Machine-learning estimates, not calculations

tetragonal ZrO2, Pt_int in the +4 charge state by ML-estimated r2SCAN -> migration energy 2.84 eV
4H-SiC, nearest-neighbor pair of a C atom at an interstitial site and In substituting for C by surrogate HSE06 (remark: shallow levels aren't counted) -> transition level below conduction band (0/-1) 0.88 eV
polar orthorhombic HfO2 (Pca21), As_O-Zr_Hf pair by estimated HSE06 -> energy lowering upon pairing, As_O(+1) + Zr_Hf(0) → As_O–Zr_Hf(+1) 0.1 eV
rock-salt MgO, B_Mg-K_i complex by ML-HSE06 -> binding energy of the complex formed via B_Mg(-2) + K_i(+1) → B_Mg–K_i(-1) 1.9 eV
La2O3 (P-3m1), Ta migration by the interstitial mechanism, hexagonal, charge +5 by estimated HSE06 -> energy barrier for diffusion (excluding formation) 1.73 eV
diamond, Bi on C's site next to S on C's site by ML-estimated HSE06 -> binding energy (positive if they attract) (Bi_C(+1) + S_C(+2) → Bi_C–S_C(+3)) -2.74 eV
θ-Al2O3, Sn_Al substitution beside a magnesium atom occupying an aluminum site by surrogate HSE06 -> fixed-charge binding energy (q = -2) -0.3 eV
hafnon, HfSiO4, interstitial B atoms with charge +1 by ML-predicted r2SCAN -> energy barrier for diffusion (excluding formation) 0.86 eV
rutile TiO2, N_O-K_i pair by ML-estimated HSE06 -> energy gain upon N_O(+5) + K_i(+1) → N_O–K_i(+6) 0.02 eV
β-Ga2O3, Cl on O's site next to interstitial Cu by ML-predicted HSE06 (remark: shallow levels aren't counted) -> CBM-referenced depth of ε(+3/+2) 2.69 eV
alpha-tin(II) oxide, Mo substituting for Sn paired with an interstitial vanadium atom by ML-predicted HSE06 hybrid DFT -> pairing energy (> 0 is attractive) for (Mo_{Sn}-vanadiumᵢ)⁺ formed from Mo_{Sn}⁰ + vanadiumᵢ⁺ 0.73 eV
zinc-blende InP, Al on In's site next to P on In's site by estimated HSE06 -> binding energy with pair and constituents neutral 0.11 eV
silicon, Na interstitial directly beside interstitial Cr by estimated HSE06 (remark: shallow levels aren't counted) -> transition level above valence band (+2/+1) 0.66 eV
wurtzite ZnO, Y at a site normally held by Zn as a nearest neighbour of Nb occupying one Zn site by ML-HSE06 -> binding energy (attraction positive) for Nb_Zn(+1) + Y_Zn(+1) → Nb_Zn–Y_Zn(+2) -0.31 eV
zinc-blende SiGe, P on the Si sublattice next to the Al_Ge substitutional defect, an ordered alloy by ML-estimated HSE06 -> complex binding energy, Al_Ge(-1) + P_Si(+1) → Al_Ge–P_Si(0) 0.68 eV
bixbyite In2O3 (Ia-3), F at an interstitial site next to the Co interstitial by estimated HSE06 -> binding energy (positive if they attract) (between neutral defects) 2.25 eV
α-quartz SiO2, Ba-on-Si substitution and substitutional As on the Si site side by side by estimated HSE06 -> binding energy in the neutral charge state 3.83 eV
rutile SnO2, nearest-neighbour pair of Se occupying one O site and the La-on-Sn substitution by surrogate HSE06 -> reaction energy gain for La_Sn(+1) + Se_O(+2) → La_Sn–Se_O(+3) 2.68 eV
zinc-blende GaAs, single Cl atom replacing As as a nearest neighbour of an interstitial Na atom by estimated HSE06 -> association energy for Cl_As(0) + Na_i(+1) → Cl_As–Na_i(+1) 0.28 eV
Si2N2O (Cmc21), complex of Sr substituting for Si and a Si vacancy by ML-predicted HSE06 (remark: shallow levels aren't counted) -> transition level above valence band (-5/-6) 5.13 eV
Hf0.5Zr0.5O2 in hafnia's polar orthorhombic form, with Hf and Zr in alternate (001) planes, Sc substituting for Hf in the first coordination shell of As on the Hf sublattice by ML-estimated HSE06 (remark: shallow levels aren't counted) -> position of the +1/0 level above the VBM 0.67 eV
zinc-blende ZnS, vacancy-mediated Ta_Zn (V_Zn partner) carrying total charge +1 by ML-r2SCAN -> migration enthalpy 1.74 eV
bulk hexagonal BN, Li_i defect as a nearest neighbour of In substituting for B by ML-HSE06 (remark: shallow levels aren't counted) -> ε(+1/-1) above the valence band maximum 3.74 eV
wurtzite GaN (P63mc), C_N substitutional defect paired with substitutional Hf on the Ga site at nearest-neighbour distance by surrogate HSE06 -> defect-pair binding energy for C_N(-1) + Hf_Ga(+1) → C_N–Hf_Ga(0) 0.5 eV